These calculated values have been blurred a little, so none is exact

compound, symmetry, system, method, remark, result
diamond cubic Si, "Fd-3m, cubic", zinc–vacancy pair (ZnSi–VSi), approximate HSE06 hybrid DFT, -, ε(-/0) − Ev 0.43 eV
4H-SiC, P63mc, B on C's site, approximate HSE06 hybrid DFT, -, ε(0/+) − Ev 0.17 eV
cubic Y2O3, Ia-3, Si on Y's site next to interstitial O, approximate HSE06 hybrid DFT, -, ε(-/+) − Ev 1.89 eV
monoclinic ZrO2, "P21/c, monoclinic", gallium on the zirconium site paired with tantalum on the zirconium site (GaZr–TaZr), approximate HSE06 hybrid DFT, -, ε(-/0) − Ev 4.58 eV
α-Al2O3, "R-3c, rhombohedral", iron on the aluminum site (FeAl), approximate HSE06 hybrid DFT, -, ε(-/0) − Ev 4.46 eV
wurtzite AlN, -, boron on the aluminum site paired with a nitrogen vacancy (BAl–VN), approximate HSE06 hybrid DFT, B_Al–v_N can rearrange into a lower defect, ε(2+/3+) − Ev 1.28 eV
cubic GaAs, -, gallium on the arsenic site paired with selenium on the arsenic site (GaAs–SeAs), approximate HSE06 hybrid DFT, at or just beyond a band edge in HSE06, ε(+/2+) − Ev -0.17 eV